crystal & space group & theory & static dielectric constant \\
\hline
rubidium technetium oxide (Rb3TcO5) & P-1, triclinic & ML-r²SCAN0 & 6.54 \\
lutetium tungsten nitride (LuWN3) & C2/c, monoclinic & ML-HSE06 & 14.7 \\
yttrium cobalt aluminum oxide (Y2CoAlO6) & R-3, rhombohedral & ML-r²SCAN+U & 19.5 \\
gadolinium zinc copper oxide (GdZn2Cu3O6) & P2/m, monoclinic & ML-r2SCAN & 13.1 \\
BeSiAsP & Cm, monoclinic & ML-r2SCAN & 10.2 \\
aluminum tantalum oxide (AlTa3O9) & C2/c, monoclinic & ML-r2SCAN & 7.4 \\
Mn2NiTeO6 & C2/c & ML-r²SCAN+U and HSE06 & 11.3 \\
TiNbSbO6 & Pna21, orthorhombic & ML-r²SCAN and HSE06 & 66 \\
Gd2TeO6 & I41/acd, tetragonal & ML-r²SCAN+U, with HSE06's ε∞ & 14.6 \\
Ba2BiLuO6 & Fm-3m & ML-r2SCAN & 24.8 \\
Cs6H9Os3C15Cl13O8 & P21/c & ML-r²SCAN+U, with HSE06's ε∞ & 5.27 \\
LaCrSbO7 & C2/c & ML-r2SCAN & 11.9 \\
Rb3ErLu2Si2GeS12 & P2, monoclinic & ML-r²SCAN and r²SCAN+rVV10 & 9.2 \\
ZnMnGa4Se8 & P-4 & ML-r²SCAN+rVV10 and HSE06 & 9.2 \\
La2TeS2 & Immm, orthorhombic & ML-r²SCAN and r²SCAN+rVV10 & 13.7 \\
thallium magnesium selenide (Tl2Mg3Se4) & P-3m1, trigonal & ML-r²SCAN+rVV10 & 23.1 \\
AgGeSiP3 & Cc & ML-r2SCAN & 15.5 \\
Y4SeS5 & Immm, orthorhombic & ML-r²SCANh & 14.9 \\
PbReO4Cl & Pmn21, orthorhombic & ML-r2SCAN & 19.5 \\
BaAl4V2O12 & I4/m & ML-r2SCAN & 16.0 \\
calcium magnesium oxide (Ca3MgO4) & P4/mmm, tetragonal & ML-r2SCAN & 23.5 \\
Ba2Lu2TaVS10 & P1, triclinic & ML-r²SCAN and r²SCAN+rVV10 & 18.6 \\
tin beryllium iron sulfide (SnBe2FeS4) & P63/mmc, hexagonal & ML-r²SCANh & 21.9 \\
Ba16LuSc7Cl8O24 & P312 & ML-PBEsol+U & 18.1 \\